Machine-learning estimates, not calculations

Crystal	Theory	Remark	W_sep [J m⁻²]
Cmcm Ta3N5(110) on Fd-3m Ge(110)	surrogate r2SCAN+rVV10	-	1.19
Pb(111) grown on AgGaTe2(101)	surrogate r2SCAN+rVV10	this method failed a lab check: work of separation	0.67
CoSi(100) grown on BiOI(001)	surrogate r2SCAN+rVV10	this method failed a lab check: work of separation	0.45
Al(111) on HfSi(111) (FeB type)	surrogate r2SCAN+rVV10	this method has passed no lab check, and failed one on pairs that react	2.25
IrGe(001) grown on AgAlTe2(110)	surrogate r2SCAN+rVV10	this method failed a lab check: work of separation	1.08
MoSi2(001) grown on CaTi2O4(021)	surrogate r2SCAN+rVV10	-	3.06
SrS(100) grown on PtAs2(100)	surrogate r2SCAN+rVV10	-	0.58
Pt2Si(101) grown on AlB2-type YSi2(10-11)	surrogate r2SCAN+rVV10	-	2.31
tetragonal YSi2(103) grown on VB2(10-12)	surrogate r2SCAN+rVV10	-	3.01
Fm-3m YB12(111) on Im-3m K(110)	surrogate r2SCAN+rVV10	-	1.41
NbPd3(112) grown on Er(10-10)	surrogate r2SCAN+rVV10	-	3.54
TmIn3(100) grown on HoAs(100)	surrogate r2SCAN+rVV10	-	1.29
I4mm BaSrTi2O6(110) [perovskite (100)] on R-3 CaSnO3(10-14)	surrogate r2SCAN+rVV10	-	1.35
Mg(10-11) grown on SrNbO3(010)	surrogate r2SCAN+rVV10	-	1.17
Ta2C(0001) grown on ZrB12(111)	surrogate r2SCAN+rVV10	-	8.02
Nb(110) on Ta3N5(110) (pseudobrookite structure)	surrogate r2SCAN+rVV10	this method failed its lab check	2.96